ML-r²SCAN gives Th₃AlGeS₇ (#173) (at 300 K) a lattice contribution to thermal conductivity in the isotopically pure limit of 1.81 W m-1 K-1.
an ML model of the study of a defect (r²SCAN, against HSE06's band edges) gives interstitial H in CdZnGe2P4 (I-4) (remark: further charges may be stable) a defect formation enthalpy at mid-gap EF under the growth conditions most favourable to the defect of 1.61 eV.